CoGaBi4S8 in P21/m by ML-r2SCAN and PBEsol+U -> ionic permittivity 34
orthorhombic Mg2GaVN4 in Pmn21, #31 by ML-DFT-r2SCAN -> ionic permittivity 6
monoclinic Zr2CdHgO6 in P21, #4 by ML-DFT-r2SCAN -> ionic permittivity 27
Cr7GeTeSe27 in Pnna by ML-r2SCAN and r2SCAN+rVV10 -> ionic permittivity 1.8
cubic Ge13O20 in I23, #197 by ML-r2SCAN and HSE06 -> ionic permittivity 9
orthorhombic polonium dioxide in P212121, #19 by ML-DFT-r2SCAN -> ionic permittivity 29
Fr2KYbCl6 in Fm-3m by ML-r2SCAN and r2SCAN+rVV10 -> ionic permittivity 5
columbite-type cadmium metatantalate by ML-DFT-r2SCAN -> ionic permittivity 19
Ba6InSb3Te4S8 in R-3m by ML-r2SCAN and r2SCAN+rVV10 -> ionic permittivity 24
orthorhombic sodium hydroxide in Cmc21, #36 by ML-DFT-r2SCAN -> ionic permittivity 4.5
Zn3P2 in Ia-3 by ML-r2SCAN and r2SCAN+rVV10 -> ionic permittivity 12
BiAl3Te6 in R3m by ML-r2SCAN and r2SCAN+rVV10 -> ionic permittivity 6
orthorhombic AgScTe2 in Pmn21, #31 by ML-r2SCAN and r2SCAN+rVV10 -> ionic permittivity 8
monoclinic SrAl2SnS6 in C2/c, #15 by ML-r2SCAN and r2SCAN+rVV10 -> ionic permittivity 7
orthorhombic calcium bromide in Pnma, #62 by ML-DFT-r2SCAN -> ionic permittivity 3.2
monoclinic Na2HgSiTe3S in P21/c, #14 by ML-DFT-r2SCAN -> ionic permittivity 8